Surrogate-model predictions

{"formula": "TiAl(101)/YB-terminated YB2(11−21) (aluminium diboride structure) interface", "xc": "ML-predicted r2SCAN+rVV10", "remark": "this method has passed no lab check, and failed one on pairs that react", "interface separation energy [J m-2]": 3.25}
{"formula": "PtSe2(0001)/TbTe(100) interface", "xc": "ML-predicted r2SCAN+rVV10", "work of separation per unit area [J m-2]": 0.85}
{"formula": "TaNi3(010)/Pt2Te3(0001) interface", "xc": "ML-predicted r2SCAN+rVV10", "work of separation per unit area [J m-2]": 2.24}
{"formula": "PbCl2(001)/Cu2MgSiS4(010) interface", "xc": "ML-predicted r2SCAN+rVV10", "work of separation per unit area [J m-2]": 0.31}
{"formula": "R3m NiS(11-20) on Fd-3m Si(100)", "xc": "ML-predicted r2SCAN+rVV10", "remark": "this method failed a lab check: work of separation", "work of separation per unit area [J m-2]": 1.69}
{"formula": "PbS(100)/SrHfO3(010) interface", "xc": "ML-predicted r2SCAN+rVV10", "work of separation per unit area [J m-2]": 1.36}
{"formula": "Pnma Ru2Si(010) on Pm-3m Fe4N(100)", "xc": "ML-predicted r2SCAN+rVV10", "work of separation per unit area [J m-2]": 4.95}
{"formula": "P-3m1 MgBr2(0001) on Cmme Pb2OClF(001)", "xc": "ML-predicted r2SCAN+rVV10", "work of separation per unit area [J m-2]": 0.2}
{"formula": "La(111)/TiSi2(010) (C49 structure) interface", "xc": "ML-predicted r2SCAN+rVV10", "remark": "this method has passed no lab check, and failed one on pairs that react", "interface separation energy [J m-2]": 2.7}
{"formula": "Fm-3m ZrO2(111) on R-3m RbErO2(0001)", "xc": "ML-predicted r2SCAN+rVV10", "work of separation per unit area [J m-2]": 0.29}
{"formula": "P42/mnm Ti2N(210) on P63/mmc Zr(10-10)", "xc": "ML-predicted r2SCAN+rVV10", "work of separation per unit area [J m-2]": 3.94}
{"formula": "YNi2(111)/Cu3Al(021) interface", "xc": "ML-predicted r2SCAN+rVV10", "work of separation per unit area [J m-2]": 3.23}
{"formula": "V(110)/NaTaO3(001) (orthorhombic perovskite structure) interface", "xc": "ML-predicted r2SCAN+rVV10", "remark": "this method failed a lab check: a work of adhesion's change between two substrates", "interface separation energy [J m-2]": 2.46}
{"formula": "P-62m TaN(11-20) on P42/mnm TaO2(110)", "xc": "ML-predicted r2SCAN+rVV10", "work of separation per unit area [J m-2]": 1.41}
{"formula": "V3B4(001)/SrSi6N8(100) interface", "xc": "ML-predicted r2SCAN+rVV10", "remark": "this method failed a lab check: work of separation", "work of separation per unit area [J m-2]": 2.9}
{"formula": "HoRh(111)/Zr2Ni(110) interface", "xc": "ML-predicted r2SCAN+rVV10", "work of separation per unit area [J m-2]": 4.02}
{"formula": "Mg(0001)/Ag2BaSnS4(010) interface", "xc": "ML-predicted r2SCAN+rVV10", "remark": "this method failed a lab check: work of separation", "work of separation per unit area [J m-2]": 0.98}
{"formula": "Bi2Ru2O7(110)/tetragonal GeO2(100) interface", "xc": "ML-predicted r2SCAN+rVV10", "remark": "this method failed a lab check: work of separation", "work of separation per unit area [J m-2]": 1.24}
{"formula": "Gd2Sn2O7(110)/Gd3NbO7(100) interface", "xc": "ML-predicted r2SCAN+rVV10", "work of separation per unit area [J m-2]": 1.88}
{"formula": "Ti5Si3(10-10)/Ru2Si(010) interface", "xc": "ML-predicted r2SCAN+rVV10", "work of separation per unit area [J m-2]": 5.2}
{"formula": "YbPd(110)/cubic GeTe(110) interface", "xc": "ML-predicted r2SCAN+rVV10", "remark": "this method failed a lab check: work of separation", "work of separation per unit area [J m-2]": 1.83}
{"formula": "AuSn(10-10)/TiRu(111) interface", "xc": "ML-predicted r2SCAN+rVV10", "work of separation per unit area [J m-2]": 3.46}
{"formula": "ZrSi(001)/Al2TiO5(010) interface", "xc": "ML-predicted r2SCAN+rVV10", "remark": "this method failed a lab check: work of separation", "work of separation per unit area [J m-2]": 1.6}
{"formula": "LaCd(110)/YPt2(100) interface", "xc": "ML-predicted r2SCAN+rVV10", "work of separation per unit area [J m-2]": 2.64}
{"formula": "I-43d Sc4C3(100) on Pnna GeAsSe(001)", "xc": "ML-predicted r2SCAN+rVV10", "work of separation per unit area [J m-2]": 1.56}
{"formula": "cubic TaN(100)/Li(100) interface", "xc": "ML-predicted r2SCAN+rVV10", "work of separation per unit area [J m-2]": 1.62}
{"formula": "Ni5Ge3(100)/NiB(010) interface", "xc": "ML-predicted r2SCAN+rVV10", "work of separation per unit area [J m-2]": 3.54}
{"formula": "P6/mmm YbSi2(11-20) on F-43m BeTe(111)B", "xc": "ML-predicted r2SCAN+rVV10", "remark": "this method failed a lab check: work of separation", "work of separation per unit area [J m-2]": 1.26}
{"formula": "Pm-3m TmAu(110) on Cmcm CrB(010)", "xc": "ML-predicted r2SCAN+rVV10", "work of separation per unit area [J m-2]": 3.4}
{"formula": "Nb2Se(001)/RbHoO2(10-11) interface", "xc": "ML-predicted r2SCAN+rVV10", "remark": "this method failed a lab check: work of separation", "work of separation per unit area [J m-2]": 0.94}
{"formula": "BeSe(110)/hexagonal CdSe(11-20) interface", "xc": "ML-predicted r2SCAN+rVV10", "work of separation per unit area [J m-2]": 0.2}
{"formula": "HoTl(111)/TbHg(111) interface", "xc": "ML-predicted r2SCAN+rVV10", "work of separation per unit area [J m-2]": 2.96}